ML estimates for real and hypothetical materials

Q: What does ML-r2SCAN give for rhombohedral sodium chromium hydride (Na3CrH6) [R-3, no. 148]?
A: The electron effective mass m* is 1.08 m₀.

Q: What does ML-r2SCAN give for amorphous boron-nitrogen-oxygen (76 at.% B, 20 at.% N and 4 at.% O, density 2.610 g/cm³) (remark: a learned potential made the glass)?
A: The dielectric constant κ (static) is 13.1.

Q: What does ML-r2SCAN+rVV10 with HSE06 band edges give for a TiN(100) [Fm-3m]/BaAgP(10-12) [P6_3/mmc] Schottky contact (remark: this method failed a lab check)?
A: The n-type barrier height is 0.31 eV.

Task: estimate the ML model of a dielectric-dependent hybrid + SOC result for the PbZrO3/LaGa0.5Sc0.5O3 heterojunction, strained to LaScO3 (001) (remark: this method failed a lab check).
Answer: valence band offset of PbZrO3 with respect to LaGa0.5Sc0.5O3 0.86 eV

Task: estimate the ML-r2SCAN+rVV10 result for an isolated Cr impurity in rhombohedral Sb [R-3m, no. 166].
Answer: ΔH_sol (elemental solute reference) 1.01 eV

Q: What does ML-r2SCAN give for a neutral V_O center in monoclinic KC3ON4H [P2_1/c, no. 14] (in the oxygen-rich limit)?
A: The defect formation enthalpy ΔH_f is 2.81 eV.

Q: What does ML-r2SCAN give for monoclinic intermetallic CoIr2Al3 [P2/m, no. 10]?
A: The predicted bandgap energy is 0.00 eV.

Q: What does ML-r2SCAN with HSE06 band edges give for SrVO3 in contact with InAlP2(001) (remark: this method failed a lab check)?
A: The n-type barrier height is 1.34 eV.